AsBi is characterized by an ML-estimated total thermal conductivity of 4.89 W/(m K).
Specification: ML-estimated thermal conductivity κ of LaV4Sb12, 3.76 W/(m K)
Mg4Ru3, ML-estimated formation enthalpy: -0.09 eV/atom (RT)
Among its properties, Cs2CuBr3 has an ML-estimated compression modulus of 11 gigapascals.
The ML-estimated formation energy of KSn3AuF16 is -2.4 eV/atom (room temperature).
The ML-estimated work function of RbHg2Se3 is roughly 4.37 eV.
LiSb4F13    ML-estimated highest phonon frequency    669 cm-1
For the model, Fe11GdTi (No. 139) gets an ML-estimated lattice constant a of 7.6 ångströms.
Right, the ML-estimated fundamental gap of BaBeSe0.6S0.4O is 4.62 electronvolts.
Right, the ML-estimated elastic constant C44 of Fe0.21Pd0.79 is 86 gigapascals.
Fe2Ge2O7 sample notes — ML-estimated C44 should be 68 GPa.
Assume the ML-estimated band gap E_g of Ga0.97In0.03Se is 2.14 electronvolts.